Machine-learning estimates, not calculations

Task: estimate the ML-predicted HSE06 result for the Mn interstitial immediately neighbouring one Cl atom in place of a host O atom in α-Al2O3 (R-3c).
Answer: neutral complex dissociation energy 1.92 eV

Task: estimate the estimated r2SCAN result for the N interstitial [-3] in HfO2 (polar orthorhombic).
Answer: migration barrier 1.29 eV

Task: estimate the ML-estimated HSE06 result for the N_C-Cr_i pair in 3C-SiC.
Answer: binding energy of the complex formed via N_C(+1) + Cr_i(+1) → N_C–Cr_i(+2) -0.33 eV